SiGe(110)/TaMoN interface
functional: ML-r²SCAN with HSE06 band edges
remark: this method failed a lab check
n-type Schottky barrier height: 0.7 eV

hexagonal Nb4RuC3 (10-10) (P63/mmc)
functional: ML-r2SCAN
OOH adsorption energy using the regularized-restored SCAN (r²SCAN) functional: 2.0 eV